Within ML-r²SCAN, Zr2MnAl3 (space group R-3m) is found to have a Fermi velocity vF (rms) of 2.19 ×10⁵ m/s.

Within ML-r²SCAN, Y3Cu7Si4 (space group C2/m) is found to have a Fermi velocity vF (rms) of 4.70 ×10⁵ m/s.

Within ML-r²SCAN, Sc3InCo2 (space group Pmc21) is found to have a Fermi velocity vF (rms) of 2.06 ×10⁵ m/s.

Within ML-r²SCAN, orthorhombic Ga10Y3Zr2 (space group Pmmm, no. 47) is found to have a Fermi velocity vF (rms) of 5.55 ×10⁵ m/s.

Within ML-r²SCAN, tetragonal AgInMg5 (space group P4/mmm, no. 123) is found to have a Fermi velocity vF (rms) of 10.2 ×10⁵ m/s.

monoclinic AgBa4Mg (space group P21/m, no. 11) was studied in ML-r²SCAN, where its Fermi velocity vF (rms) equals 2.25 ×10⁵ m/s.

Within ML-r²SCAN, tetragonal GePt3Si4Y2 (space group P-4m2, no. 115) is found to have a Fermi velocity vF (rms) of 6.61 ×10⁵ m/s.

cubic CoCrGaNi (space group F-43m, no. 216) was studied in ML-r²SCAN, where its Fermi velocity vF (rms) equals 2.84 ×10⁵ m/s.

Within ML-r²SCAN+rVV10, monoclinic AgAuMnTe3 (space group P21/m, no. 11) is found to have a Fermi velocity vF (rms) of 4.58 ×10⁵ m/s.

Within ML-r²SCAN, Cu4MgAl (space group P4/mmm) is found to have a Fermi velocity vF (rms) of 10.9 ×10⁵ m/s.

Within ML-r²SCAN, CaCoRhAs2 (space group I-4m2) is found to have a Fermi velocity vF (rms) of 4.11 ×10⁵ m/s.

Within ML-r²SCAN, La3Ru2Sr (space group P4/mmm) is found to have a Fermi velocity vF (rms) of 4.36 ×10⁵ m/s.

Within ML-r²SCAN, monoclinic Au3Fe7La2 (space group P2/m, no. 10) is found to have a Fermi velocity vF (rms) of 3.38 ×10⁵ m/s.

Within ML-r²SCAN, orthorhombic GaHfMg6NbTi (space group Imm2, no. 44) is found to have a Fermi velocity vF (rms) of 3.37 ×10⁵ m/s.

BaCu5Ni3Rh2 (space group P3) was studied in ML-r²SCAN, where its Fermi velocity vF (rms) equals 2.72 ×10⁵ m/s.

Within ML-r²SCAN, tetragonal CuIn3Rh2 (space group P4/mmm, no. 123) is found to have a Fermi velocity vF (rms) of 6.31 ×10⁵ m/s.

orthorhombic Cr2Si (space group Pnma, no. 62) was studied in ML-r²SCAN, where its Fermi velocity vF (rms) equals 1.79 ×10⁵ m/s.

Within ML-r²SCAN, tetragonal Ag3Zn (space group P4/mmm, no. 123) is found to have a Fermi velocity vF (rms) of 13.7 ×10⁵ m/s.

Within ML-r²SCAN, cubic Fe20Mg3Ti3Zn2Zr2 (space group F-43m, no. 216) is found to have a Fermi velocity vF (rms) of 2.73 ×10⁵ m/s.

tetragonal Co5HfSb (space group P4/mmm, no. 123) was studied in ML-r²SCAN, where its Fermi velocity vF (rms) equals 2.99 ×10⁵ m/s.

monoclinic AsBiSb2Sc4 (space group P2/m, no. 10) was studied in ML-r²SCAN+rVV10, where its Fermi velocity vF (rms) equals 6.12 ×10⁵ m/s.

trigonal Ag2F9Zn4 (space group P-3m1, no. 164) was studied in ML-r²SCAN, where its Fermi velocity vF (rms) equals 2.64 ×10⁵ m/s.

Within ML-r²SCAN, rhombohedral Gd3Rh4Sb (space group R-3m, no. 166) is found to have a Fermi velocity vF (rms) of 3.19 ×10⁵ m/s.

tetragonal GeIn2Yb5 (space group I4/mcm, no. 140) was studied in ML-r²SCAN, where its Fermi velocity vF (rms) equals 1.62 ×10⁵ m/s.